Task: estimate the ML-r2SCAN result for Vac_O^{0} in NaTh2(PO4)3 (#9) (O-rich regime).
Answer: defect formation enthalpy ΔHf 4.69 eV

Q: What does ML-r²SCAN+rVV10 give for Vac_Br^{0} in LiSrIBr2 (#18) (Br-rich regime)?
A: The defect formation enthalpy ΔHf is 4.23 eV.

Q: What does ML-r2SCAN give for a neutral Ti vacancy in CaTi2Si (P63/mmc) (Ti-rich)?
A: The defect formation enthalpy ΔHf is 1.87 eV.

Q: What does ML-r2SCAN give for a neutral Hf vacancy in Hf4CoGe (I422) (Hf-rich)?
A: The defect formation enthalpy ΔHf is 2.71 eV.

Q: What does ML-r2SCAN give for a neutral Ba vacancy in BaY2Cr3 (Cccm) (Ba-rich)?
A: The defect formation enthalpy ΔHf is 1.70 eV.

Task: estimate the ML-r2SCAN result for Vac_O^{0} in Cu2Ge2O5 (#65) (O-rich regime).
Answer: defect formation enthalpy ΔHf 3.06 eV

Q: What does ML-r²SCAN+rVV10 give for Vac_Ge^{0} in antiperovskite Sr3GeO (#62) (Ge-rich regime)?
A: The defect formation enthalpy ΔHf is 3.56 eV.

Task: estimate the ML-r2SCAN result for a neutral Sb vacancy in Sr2RhPt3Sb4 (P-4m2) (Sb-rich).
Answer: defect formation enthalpy ΔHf 1.25 eV